The following values are all machine-learning estimates of the named functional's results, rather than calculations or measurements. Some random noise has been added.

ML-r2SCAN meta-GGA | Sb on a host lattice site at the PdGa/Si (111) interface (remark: an idealized interface) | segregation energy (dopant energy at the best interface site minus that inside the semiconductor) | -1.1 eV
The short answer is that the ML-HSE06 hybrid DFT binding energy (positive if they attract) (between neutral defects) for Co_i-Sb_Ge in diamond-cubic germanium is about 0.36 eV.
Q: What is the ML-HSE06 hybrid DFT pairing energy (isolated defects minus complex) for neutral pair from neutral constituents for the Co_Be-Ni_Be associate in wurtzite BeO? A: 2.54 eV.
Applied to a pair made of a gold interstitial defect and a platinum interstitial defect in beta-Ga2O3 (C2/m), ML-HSE06 hybrid DFT gives the pair binding energy (isolated defects minus complex) for neutral pair from neutral constituents as 2.1 eV.
As for a substitutional S impurity at the O site neighboring a Hf interstitial in rutile SnO<sub>2</sub> (P4<sub>2</sub>/mnm, #136), the binding energy of the complex (energy cost of separating the pair) for neutral defects with ML-HSE06 hybrid DFT comes out at about 0.46 eV.
For a system consisting of Cu on In's site next to interstitial Al in zinc-blende InP (F-43m), the ML-HSE06 hybrid DFT pairing energy (energy cost of separating the pair) for neutral pair from neutral constituents is 3.1 eV.
We report the ML-HSE06 hybrid DFT binding energy (positive if they attract) (between neutral defects) for a lithium–manganese defect pair (Li(i)–Mn(i)) in ceria (CeO2) (Fm-3m) as 1.31 eV.
If ML-r2SCAN meta-GGA is used for the IrSn2/Si (110) interface with As occupying one Si site (remark: an idealized interface), the resulting best-site segregation energy (interface minus semiconductor interior) is -0.75 eV.
The table lists the ML-HSE06 hybrid DFT total complex binding energy (summed formation energies of the neutral constituents minus that of the neutral cluster) for a complex of one vacancy and two N and one Be on adjoining lattice sites in diamond-cubic Ge (Fd-3m) as about 4.0 eV.
As for interstitial B at the plane of contact between Pt (fcc) and SiGe (110) (remark: an idealized interface), the segregation energy (energy change on moving the dopant from inside the semiconductor to its most stable interface site) with ML-r2SCAN meta-GGA comes out at -2.29 eV.
For the dopant segregation energy (best interface site relative to the semiconductor interior, negative if the interface is preferred) of one Zn atom in an interstitial position at an interface site in the Ti2Pd/Ge (110) stack (remark: an idealized interface), ML-r2SCAN meta-GGA yields -2.0 eV.
For the work of adhesion (energy per area to part the interface into relaxed surfaces, leaving the impurity where the energy is lower) of the Os (0001)-on-rutile-type TiO2 (100) interface carrying H impurities at 5.9e14 cm⁻² (remark: not checked against measurements), ML-r2SCAN meta-GGA yields about 0.8 J m-2.
For an interface holding Cl at a dose of 3.0e14 cm^-2 between Rh (001) and polar orthorhombic hafnia-type HfO2 (100) (remark: this method failed a lab check: a work of adhesion's change between two substrates), we find the ML-r²SCAN+rVV10 impurity-modified work of separation to be about 0.62 J m-2.
